Rough figures, taken from calculations and perturbed at random.

Q: What is the approximate HSE06 segregation energy (from the interior of GaAs) for an interstitial copper atom at the interface of Al0.25Ga0.75As grown on (001)-oriented GaAs (1.56 × 10¹⁴ atoms per square centimeter)? A: about -0.1 eV.
With approximate HSE06, the metastable transition level above valence band (0/-1) for the As_Te-P_Te complex in CdTe is about 0.58 eV.
Within the approximate r2SCAN+rVV10 with HSE06 band edges approximation, the electron barrier from the lower sheet into the upper for BN on GeI2 takes the value 2.1 eV.
For C on N's site next to Ca on Al's site in wurtzite AlN (P63mc), the binding energy (positive if they attract) (C_N(-1) + Ca_Al(-1) → C_N–Ca_Al(-2)) expected from approximate HSE06 is -0.8 eV.
If approximate r2SCAN+rVV10 is used for cubic InSb(110) on tetragonal Si3Ge(112) [diamond structure (110)], the resulting work of separation is about 1.0 J/m².
The top of the highest hop in which the guest moves for Au-vacancy-assisted migration of Au-site In in Au, according to approximate r²SCAN, is 0.2 eV.
The entry for Ga on Si's site next to Sn on Si's site in diamond cubic Si (Fd-3m) records the approximate HSE06 transition level above valence band (0/-1) as about 0.6 eV.
The approximate HSE06 result for the binding energy (positive if they attract) (Sn_Ga(+1) + v_Ga(-3) → Sn_Ga–v_Ga(-2)) of Sn on Ga's site next to a vacancy of Ga in beta-Ga2O3 (C2/m) (remark: Sn_Ga–v_Ga can rearrange into a lower defect; v_Ga can rearrange into a lower defect) is 1.7 eV.
With exchange and correlation described by approximate r2SCAN (Ansatz, on a learned potential's structure, mesh ang: 45), the segregation energy per defect for a Σ13(510) grain boundary in Mo with its roomy atom taken out and its tight atom taken out is about -2.9 eV.
